Rh<sub>2</sub>Ge/F-terminated diamond(111) Schottky junction by ML-DFT (r2SCAN) => γ<sub>int</sub> -4.04 J/m²
VNi<sub>2</sub>/InP(001) Schottky junction by ML-r2SCAN with HSE06 band edges (remark: this method failed a lab check) => E<sub>c</sub> − E<sub>F</sub> at the interface 0.38 eV
C<sub>4</sub>H<sub>6</sub>N<sub>2</sub>O<sub>3</sub> [P2<sub>1</sub>2<sub>1</sub>2<sub>1</sub>, orthorhombic] by ML-r2SCAN+rVV10 => effective mass of electrons 8.0 m_0
GaN–amorphous Ta<sub>0.8</sub>Er<sub>0.2</sub>O<sub>2.3</sub> interface by ML-r2SCAN with hybrid band edges (remark: a learned potential made the glass; this method failed a lab check; 4f levels left out) => conduction band offset (Ta<sub>0.8</sub>Er<sub>0.2</sub>O<sub>2.3</sub> relative to GaN) 1.43 eV
Sn<sub>2</sub>Sc<sub>3</sub>YS<sub>8</sub> [Cmcm, orthorhombic] by ML-DFT (r2SCAN) => effective mass of electrons 0.75 m_0
Ca3SnO [Pm-3m], O migration by the interstitial mechanism, charge: -2, path: the easiest by ML-r2SCAN on a learned potential's paths => migration barrier 0.59 eV
AgLaSrGe [F-43m, cubic] by ML-DFT (r2SCAN) => ΔH<sub>f</sub> -0.55 eV atom⁻¹
MgHf3C4 [Pm-3m] by ML-r2SCAN, quasi-harmonic to first order => r²SCAN orientation-averaged coefficient of linear thermal expansion at 300 K 6.6 10⁻⁶/K
NiThH<sub>3</sub> [Cmcm, orthorhombic] by ML-DFT (r2SCAN) => shear modulus 55 GPa
P2Pd3Ru2Pt2 [Immm] by ML-DFT (r2SCAN) => plasma energy ħω_p 3.67 eV
platinum digermanide(021) slab [Cmce, orthorhombic] by ML-r2SCAN+rVV10 => γ<sub>surf</sub> 0.92 J/m²
fcc zinc metal, dilute Ti impurity by ML-DFT (r2SCAN) => ΔH<sub>sol</sub> (elemental solute reference) -0.43 eV